Learned estimates of DFT results for possibly hypothetical materials (not simulated directly):

Formula	Symmetry	System	Functional	ΔE$_{f}$ [eV]
Be$_{10}$O$_{7}$N$_{2}$	R3m	neutral oxygen monovacancy (V$_\text{O}$), O-rich conditions	ML-r²SCAN	7.47
ordered CaS$_{0.5}$Se$_{0.5}$	Fd$\bar{3}$m	neutral selenium monovacancy (V$_\text{Se}$), Se-rich conditions	ML-r2SCAN+rVV10	5.24
GaP	F-43m	neutral P vacancy, P-rich	ML-r2SCAN+rVV10	4.24
La$_{2}$CuAlO$_{6}$	Pmna	neutral oxygen monovacancy (V$_\text{O}$), O-rich conditions	ML-r²SCAN	1.61
molybdenum trioxide (MoO$_{3}$)	I4$_{1}$/a	neutral oxygen monovacancy (V$_\text{O}$), O-rich conditions	ML-r2SCAN+U	2.85
Cs$_{2}$RbBa$_{7}$Sb$_{6}$O$_{25}$	C2/c	neutral oxygen monovacancy (V$_\text{O}$), O-rich conditions	ML-r²SCAN	-0.30
BaIn$_{2}$(P$_{2}$O$_{7}$)$_{2}$	C2/c	neutral indium monovacancy (V$_\text{In}$), In-rich conditions	ML-r²SCAN	11.01
MgRuO$_{4}$	P2/c	neutral oxygen monovacancy (V$_\text{O}$), O-rich conditions	ML-r²SCAN	1.79
vanadium disilicide (VSi$_{2}$)	P6$_{2}$22	neutral vanadium monovacancy (v$_\text{V}$), V-rich conditions	ML-r²SCAN	3.35
TaW$_{2}$B$_{2}$	P4/mbm	neutral tantalum monovacancy (V$_\text{Ta}$), Ta-rich conditions	ML-r²SCAN	1.82
Ba3NbInO7	Fm-3m	neutral O vacancy, O-rich	ML-r²SCAN	5.01
Pb2Rh3Fe	R-3m	neutral Rh vacancy, Rh-rich	ML-r²SCAN	0.69
Na$_{9}$Cu$_{13}$B$_{12}$O$_{33}$	P2$_{1}$/m	neutral oxygen monovacancy (V$_\text{O}$), O-rich conditions	ML-r2SCAN+U	2.59
Sn$_{6}$SiN$_{5}$	C2/m	neutral nitrogen monovacancy (V$_\text{N}$), N-rich conditions	ML-r²SCAN	0.55
N2VHf	Fm-3m	neutral V vacancy, V-rich	ML-r²SCAN	1.19
BGa$_{2}$	Cmcm	neutral boron monovacancy (V$_\text{B}$), B-rich conditions	ML-r²SCAN	0.75
CsPt$_{2}$Bi$_{2}$	C2/m	neutral platinum monovacancy (V$_\text{Pt}$), Pt-rich conditions	ML-r2SCAN+rVV10	0.61
Ge$_{3}$As$_{21}$Pd$_{8}$Rh$_{4}$	Pbca	neutral palladium monovacancy (V$_\text{Pd}$), Pd-rich conditions	ML-r²SCAN	2.00
V$_{5}$Ga$_{2}$C$_{3}$	R$\bar{3}$m	neutral carbon monovacancy (v$_\text{C}$), C-rich conditions	ML-r²SCAN	1.46
Fe3Co	Cmcm	neutral Fe vacancy, Fe-rich	ML-r²SCAN	2.15
ordered MgTe$_{0.5}$S$_{0.5}$	P$\bar{4}$m2	neutral tellurium monovacancy (V$_\text{Te}$), Te-rich conditions	ML-r²SCAN	3.73
TaTi$_{2}$NiC	Fmmm	neutral titanium monovacancy (V$_\text{Ti}$), Ti-rich conditions	ML-r²SCAN	3.90
CdCo$_{4}$VSe$_{8}$	P2$_{1}$2$_{1}$2$_{1}$	neutral vanadium monovacancy (v$_\text{V}$), V-rich conditions	ML-r²SCAN	3.35
Ca$_{3}$AlP$_{3}$	Pnma	neutral phosphorus monovacancy (V$_\text{P}$), P-rich conditions	ML-r²SCAN	3.33